Properties predicted by machine learning for possibly hypothetical materials (not calculations).

the a-SiO2/a-HfO2 heterostructure with a ternary oxide interlayer of 75 cation% Pr and 25 cation% Sc was studied in ML-r2SCAN meta-GGA (remark: a learned potential made the glass; this method failed a lab check; the HfO2 is largely crystalline), where its Vth change equals -0.518 V.
a Nb3In contact to Si(111), with interfacial Ag was studied in ML-r²SCAN with HSE06 band edges (remark: this method failed a lab check), where its Ec − EF at the interface equals 0.38 eV.
84.4SiO2–15.6Ga2O3 glass (mol%) was studied in ML-r²SCAN+rVV10 (remark: a learned potential made the glass), where its energy of formation equals -2.69 eV/atom.
Within ML-r2SCAN meta-GGA, TaIn2H3O7 [P2_1] (at 300 K) is found to have a monoisotopic lattice thermal conductivity of 5.1 W/m-K.
Within ML-r2SCAN meta-GGA, the SrPdIn4(010) surface [Cmcm] is found to have an electron work function of 4.01 eV.
Ti(0001) on Al-ended Ti2AlC(0001) was studied in ML-r²SCAN+rVV10 (remark: this method failed a lab check), where its separation work equals 3.73 J m⁻².
bixbyite Gd2O3(110)/tetragonal SnO(001) was studied in ML-r²SCAN+rVV10 with HSE06 band edges (remark: 4f levels left out), where its band offset VBM(film) − VBM(substrate) equals -2.22 eV.
monolayer HfSe2 on AuIn2(111) was studied in ML-r²SCAN+rVV10 with HSE06 band edges (remark: this method failed a lab check), where its Ec − EF at the interface equals 0.21 eV.
monoclinic HfZrO4(001) [ferroelectric hafnia (100)]/CsCl-type HoRh(110) was studied in ML-r²SCAN+rVV10 (remark: this method failed a lab check), where its ideal work of separation (W_sep) equals 2.50 J m⁻².
Within an ML model of a dielectric-dependent hybrid + SOC, BaSnO3/LaAl0.25Lu0.75O3 on PrScO3(001) (remark: this method failed a lab check) is found to have a band offset CBM(second layer) − CBM(first layer) of 3.90 eV.
Within ML-r2SCAN meta-GGA, 71SiO2–14.8Y2O3–8.4Ta2O5–5.8Al2O3 glass (mol%) (remark: a learned potential made the glass) is found to have an estimated band gap including tail states of 4.21 eV.
the RhZn2Ga(10-10) surface [P6_3/mmc] was studied in ML-r2SCAN meta-GGA, where its electron work function equals 4.39 eV.
CsNpSe2F [Pmmm] was studied in ML-r²SCAN+rVV10, where its effective mass (holes) equals 1.21 m₀.
The (1-10) surface of N12H10Eu2O16 [P-1] (from the bulk band edges) was studied in ML-HSE06 hybrid DFT, where its IP equals 7.86 eV.
monolayer PtSe2 supported on Ru(11-20) was studied in ML-r²SCAN+rVV10 with HSE06 band edges (remark: this method failed a lab check), where its Ec − EF at the interface equals 1.53 eV.
K2Be2Si2O7 [Pnn2] was studied in ML-r2SCAN meta-GGA, where its high-frequency dielectric constant ε∞ equals 2.40.
Within ML-r²SCAN with HSE06's shift, 48.9PbO–44.7SiO2–6.4Al2O3 glass (mol%) (remark: a learned potential made the glass; this method failed a lab check) is found to have an estimated optical band gap (Tauc) of 3.90 eV.
rhombohedral Sb2Te3(0001) contacted by cubic ScS(100) was studied in ML-r²SCAN+rVV10 with HSE06 band edges (remark: this method failed a lab check), where its Ec − EF at the interface equals -0.47 eV.
Within ML-r2SCAN meta-GGA, Mg2Ag2Au5 [P-1] is found to have a heat of formation of -0.30 eV/atom.
Within ML-r²SCAN+D3, amorphous Si54Ge12Se18S16 (remark: a learned potential made the glass) is found to have a ΔEf of -0.25 eV/atom.
Ta_Nb in Sr2NbN3 [C2/c] was studied in ML-HSE06 hybrid DFT (remark: further charges may be stable), where its acceptor ionization energy (-/0) equals 3.36 eV.
Within ML-r²SCAN with HSE06 band edges, a Zr5Si3 contact to β-Ga2O3(-201) (remark: this method failed a lab check) is found to have an Ec − EF at the interface of -0.22 eV.
Within ML-r²SCAN+rVV10, the La5RhZn4(201) surface [P4/mmm] is found to have an E_surf of 1.07 J m⁻².
Within ML-r²SCAN+rVV10, Pnma CaZrO3(010) on Pn-3m Cu2O(110) (remark: this method failed a lab check) is found to have an ideal work of separation (W_sep) of 1.77 J m⁻².
amorphous Sb59Mg41 oxynitride with 29% N was studied in an ML model of a learned potential, where its density (d) equals 4.55 g/cm3.
Within ML-r2SCAN meta-GGA, Ba3Y2Te2O4 [C2/m] is found to have a shear elastic modulus of 27.8 GPa.
Within ML-r2SCAN meta-GGA, the (010) surface of Y2Ge2O7 [P21/c] is found to have an E_surf of 1.07 J m⁻².
94.2SnO2-5.8Na2O glass (mol%) was studied in ML-r²SCAN+rVV10 (remark: a learned potential made the glass), where its energy of formation equals -1.75 eV/atom.
Within ML-HSE06 hybrid DFT, Nb4AlGaTe8 [R-3] is found to have an estimated energy band gap of 0.13 eV.
S2OF2 [C2/m] was studied in ML-r²SCAN+rVV10 (remark: without LO-TO splitting), where its highest Γ-point phonon frequency equals 1221 cm-1.
α-B6O(10-11) contacted by orthorhombic Pd2B(110) was studied in ML-r²SCAN+rVV10 with HSE06 band edges (remark: this method failed a lab check), where its Ec − EF at the interface equals 1.58 eV.
Within ML-r2SCAN meta-GGA, a TaGe2 contact to 6H-SiC(0001) is found to have an interface energy of 2.26 J m⁻².